These calculated values have been blurred a little, so none is exact.

Using approximate r2SCAN, we find that the impurity energy at the interface relative to the Si interior for carbon occupying Ge or Si lattice sites at the interface of Si0.75Ge0.25 on (110)-oriented silicon (0.6 × 10¹⁴ atoms per square centimeter) (remark: the alloy is an ordered stand-in) is about -0.17 eV.
The approximate r2SCAN+rVV10 number for the work of separation per unit area of P-4m2 AlInAs2(100) [zincblende (110)] on P63/m Ba4Ta2O9(10-10) is about 0.89 J/m^2.
The approximate HSE06 prediction for the binding energy (isolated defects minus complex) for neutral pair from neutral constituents of a La_{Hf}-La_{Hf} pair in ferroelectric orthorhombic HfO2 is about 0.48 eV.
Note on the C-decorated Σ3(111) GB in Mo (interstitial position 1): E_seg per defect with approximate r2SCAN (VASP, on a learned potential's structure, mesh ang: 32) is about -1.95 eV.
Approximate r2SCAN+rVV10 predicts the unrelaxed work of adhesion for ML GeS supported on TiN(110) (remark: the sheet didn't stay whole) to be about 3.04 J/m^2.
Here the solute segregation energy at the strongest trapping site for S in hcp Co at 700 K is given by approximate r2SCAN as about -0.63 eV.
The approximate HSE06 + SOC functional places the dopant segregation energy referenced to the bulk for B substituting for Si in plane 2 (site 1, 4 Si neighbors) at the a-Zr0.50Si0.50/Si interface, sample 3 at -1.01 eV.
Here the three-dimensional diffusion barrier (upper limit) for Al interstitial migration in α-quartz GeO2 (3+ charge state) is given by approximate r2SCAN as about 1.02 eV.
With exchange and correlation described by approximate r2SCAN, the binding energy (isolated defects minus complex) for (Ge_{Ga}-Vac_{N})^{•} from Ge_{Ga}^{•} + Vac_{N}^{×} for a Ge_{Ga}-Vac_{N} pair in alpha-GaN is 0.3 eV.
The approximate r2SCAN+rVV10 with HSE06 band edges value of the valence-band offset (film minus the substrate) for the Cu2ZnSiS4(010) (Pmn2_1)/GeTe(111) (Fm-3m) heterojunction is about -1.3 eV.
If approximate r2SCAN+rVV10 with HSE06 band edges is used for a film of Ag3Sn(100) (Pmmn) on 4H SiC(10-10) (remark: this method failed a lab check: a barrier's change between two metals on one substrate), the resulting Schottky barrier to the conduction band is 1.7 eV.
The interface separation energy obtained with approximate r2SCAN+rVV10 for AgMg(110) on YSi(010) (CrB structure) is 2.11 J/m^2.
In the case of Mg on Hf's site next to Nb on Hf's site in monoclinic HfO2 (P21/c), the binding energy (isolated defects minus complex) for (Mg_{Hf}-Nb_{Hf})′′ from Mg_{Hf}′′ + Nb_{Hf}^{×} from approximate HSE06 is 0.42 eV.
When the β-Al0.75In0.5Ga0.75O3–β-Al0.25In0.5Ga1.25O3 heterointerface, strained to β-Al0.75In0.5Ga0.75O3 (010) is treated with approximate dielectric-dependent hybrid + SOC, the conduction-band offset (second layer minus the first layer) is -0.29 eV.
Turning to Al on Sn's site next to Sb on Sn's site in rutile SnO2 (P42/mnm), the approximate r2SCAN binding energy (isolated defects minus complex) for (Al_{Sn}-Sb_{Sn})^{•} from Al_{Sn}^{×} + Sb_{Sn}^{•} amounts to about 0.17 eV.
[approximate HSE06] The binding energy (isolated defects minus complex) for neutral pair from neutral constituents for a Vac_{O}-Vac_{Zr} pair in baddeleyite (ZrO2) (remark: the host may rearrange around v_O–v_Zr(0); the host may rearrange around v_Zr(0); v_Zr can rearrange into a lower defect) is about 5.43 eV.
